Neural-network predictions for real and hypothetical materials (not first-principles results):

Compound  Method  Unrelaxed work of separation W_sep [J m⁻²]
As(011̄2)/ML PdS₂ junction  ML-r2SCAN+rVV10  0.34
Mo(110)/ML GeS junction  ML-r2SCAN+rVV10  4.21
monolayer h-BN on As(0001)  ML-r2SCAN+rVV10  0.24
monolayer TiS3 on Al(110)  ML-r2SCAN+rVV10  2.09
RuAl(110)/ML Bi₂Te₃ junction  ML-r2SCAN+rVV10  2.33
monolayer PtSe2 on TaSe2  ML-r2SCAN+rVV10  0.30
Pt(111)/ML MoSe₂ junction  ML-r2SCAN+rVV10  1.09
monolayer SnS on Re(10-10)  ML-r2SCAN+rVV10  3.11
monolayer MoSi2N4 on Ta(110)  ML-r2SCAN+rVV10  0.35
Cu₃Au(111)/ML GeS junction  ML-r2SCAN+rVV10  1.00
VTe₂/ML arsenene junction  ML-r2SCAN+rVV10  0.26
VS₂/ML BiOI junction  ML-r2SCAN+rVV10  0.26
monolayer α-In2Se3 (octahedral In down) on Cd(0001)  ML-r2SCAN+rVV10  0.55
AuAl₂(111)/ML phosphorene junction  ML-r2SCAN+rVV10  1.03
PtTe₂/ML MoS₂ junction  ML-r2SCAN+rVV10  0.28
Nb(100)/ML GaSe junction  ML-r2SCAN+rVV10  5.10
W(110)/ML arsenene junction  ML-r2SCAN+rVV10  2.21
Pt₃Sn(111)/ML PtSe₂ junction  ML-r2SCAN+rVV10  1.20
monolayer Bi2Te3 on Pt(100)  ML-r2SCAN+rVV10  2.55
HfN(100)/ML arsenene junction  ML-r2SCAN+rVV10  1.71
Pd(110)/ML BiOBr junction  ML-r2SCAN+rVV10  0.84
monolayer MoS2 on Cu(111)  ML-r2SCAN+rVV10  1.00
Sb(0001)/ML WSSe (S side down) junction  ML-r2SCAN+rVV10  0.25
Sb(0001)/ML GeSe junction  ML-r2SCAN+rVV10  0.36
monolayer BiOCl on RuO2(110)  ML-r2SCAN+rVV10  0.43
monolayer MoSSe (Se side down) on Mo(100)  ML-r2SCAN+rVV10  1.99
monolayer MoSSe (Se side down) on In(101)  ML-r2SCAN+rVV10  0.44
TiTe₂/ML InSe junction  ML-r2SCAN+rVV10  0.25
TaSe₂/ML ZrS₃ junction  ML-r2SCAN+rVV10  0.28
Nb₂CS₂/ML PdSe₂ junction  ML-r2SCAN+rVV10  0.31
Ir(100)/ML phosphorene junction  ML-r2SCAN+rVV10  4.62